Estimates only: a machine-learned model predicted what each named method would give, and no value below is a calculation or measurement. Some random noise has been added.

Checked the surrogate HSE06 binding energy (positive if they attract) (between neutral defects) for the (Hf$_\text{N}$–Te$_\text{O}$) defect complex in sinoite (disilicon dinitride oxide) and got 1.2 eV.
For a P–Mg defect pair (P_W–Mg_W) in 2H-tungsten diselenide, we find the surrogate HSE06 binding energy (positive if they attract) (between neutral defects) to be 0.6 eV.
In the case of the Nb_{Ga}–Ta_{Ga} pair in monoclinic Ga2O3, the complex binding energy (positive if bound) for neutral pair from neutral constituents from surrogate HSE06 is -0.6 eV.
In the case of a complex of an O-site vacancy and a Ga dopant on a Hf site in hafnon (hafnium orthosilicate), the pairing energy (neutral defects, positive = bound) from surrogate HSE06 is about 4.54 eV.
If you need the pairing energy for neutral pair from neutral constituents (positive if bound) for a complex of a Cl-for-O substitution and an interstitial Cl atom in rhombohedral perovskite lanthanum aluminate, surrogate HSE06 gives 3.0 eV.
According to surrogate HSE06, the binding energy for neutral defects (> 0 is attractive) for Hf on Ga's site next to Sb on In's site in InGaZnO4 (P2/m, an ordered alloy) equals -0.15 eV.
The surrogate HSE06 functional places the pairing energy for neutral pair from neutral constituents (energy released on pairing) for the V_N-N_i complex in GaN at 7.04 eV.
Method: surrogate HSE06; property: pair binding energy for neutral defects (energy cost of separating the pair); structure: the Mo_Al–Cuᵢ center in zincblende AlAs (F4̄3m, no. 216); value: about 0.8 eV.
Density functional theory with surrogate HSE06 puts the pairing energy (neutral pair from neutral constituents, isolated defects minus complex) for the (Cd<sub>Zn</sub>–Br<sub>O</sub>) defect complex in B4 ZnO at about 0.64 eV.
The pairing energy (energy cost of separating the pair) for neutral pair from neutral constituents obtained with surrogate HSE06 for a bismuth–selenium defect pair (Bi_O–Se_O) in alpha-alumina (R-3c, no. 167) is about 0.47 eV.
This section concerns the Au(i)–Br(S) center in 2H-MoS2, whose pairing energy (energy cost of separating the pair) for neutral defects in surrogate HSE06 is 0.9 eV.
We report the surrogate HSE06 binding energy (positive if they attract) (between neutral defects) for bismuth at the gallium position complexed with nitrogen at the oxygen position in monoclinic gallia as 3.1 eV.
We consider a niobium dopant on an yttrium site paired with the niobium interstitial in cubic yttrium(III) oxide, for which the surrogate HSE06 binding energy (positive if they attract) (between neutral defects) is about 1.3 eV.
With the surrogate HSE06 functional, the association energy (neutral defects, energy cost of separating the pair) for Cl on Sb's site next to Se on Sb's site in zinc-blende GaSb (F-43m) works out to 0.51 eV.
For H replacing P complexed with Te replacing P (H_{P}–Te_{P}) in GaP, the complex binding energy (positive means attraction) for neutral defects at the surrogate HSE06 level of theory is 2.34 eV.
Surrogate HSE06 binding energy (positive if they attract) (between neutral defects) for As on S's site next to interstitial S in 2H-MoS2 (P63/mmc): 0.3 eV.
